Surrogate-model predictions

crystal & functional & remark & result \\
\hline
film of Mo (110) on Zn (0001) & surrogate r2SCAN+rVV10 & - & work per unit area to separate the interface into two free surfaces 3.11 J/m2 \\
film of Nb2AlC (0001) on orthorhombic CaSnO3 (001) & surrogate r2SCAN+rVV10 & this method failed a lab check: work of separation & work per unit area to separate the interface into two free surfaces 4.2 J/m2 \\
film of Ta2Se (001) on MoO3 (100) & surrogate r2SCAN+rVV10 & this method failed a lab check: work of separation & work per unit area to separate the interface into two free surfaces 0.41 J/m2 \\
film of YAg (111) on Sc2C (10-10) & surrogate r2SCAN+rVV10 & - & work per unit area to separate the interface into two free surfaces 2.03 J/m2 \\
Pm-3m HfRu(111) on Pnma Pt3Ge2(100) & surrogate r2SCAN+rVV10 & - & work per unit area to separate the interface into two free surfaces 4.28 J/m2 \\
Fm-3m Cu(110) on Fm-3m Cs2ZrCl6(100) & surrogate r2SCAN+rVV10 & this method failed a lab check: work of separation & work per unit area to separate the interface into two free surfaces 0.27 J/m2 \\
film of NbGe2 (10-10) on AgYTe2 (100) & surrogate r2SCAN+rVV10 & this method failed a lab check: work of separation & work per unit area to separate the interface into two free surfaces 1.12 J/m2 \\
film of TiAl (101) on Pt2Ge (11-21) & surrogate r2SCAN+rVV10 & - & work per unit area to separate the interface into two free surfaces 3.99 J/m2 \\
Pm-3m Ni3Ge(111) on Fm-3m Pb(100) & surrogate r2SCAN+rVV10 & - & work per unit area to separate the interface into two free surfaces 1.87 J/m2 \\
film of TiC (100) on Ca4Al6O13 (100) & surrogate r2SCAN+rVV10 & this method failed a lab check: work of separation & work per unit area to separate the interface into two free surfaces 1.66 J/m2 \\
film of YRh2 (100) on Ag2ZnSnS4 (103) & surrogate r2SCAN+rVV10 & this method failed a lab check: work of separation & work per unit area to separate the interface into two free surfaces 3.15 J/m2 \\
film of CuAl2 (110) on SrN6 (001) & surrogate r2SCAN+rVV10 & this method failed a lab check: work of separation & work per unit area to separate the interface into two free surfaces 0.71 J/m2 \\
film of NiSb2 (101) on RuB2 (001) & surrogate r2SCAN+rVV10 & - & work per unit area to separate the interface into two free surfaces 2.48 J/m2 \\
Pt (111) bonded to CaZrO3 (001) & surrogate r2SCAN+rVV10 & this method failed a lab check: a work of adhesion's change between two substrates & reversible work per unit area to separate the interface into two free surfaces 1.41 J/m2 \\
film of CoGa (110) on YP (100) & surrogate r2SCAN+rVV10 & - & work per unit area to separate the interface into two free surfaces 1.69 J/m2 \\
film of Hf3Si2 (110) on B13C2 (0001) & surrogate r2SCAN+rVV10 & - & work per unit area to separate the interface into two free surfaces 4.92 J/m2 \\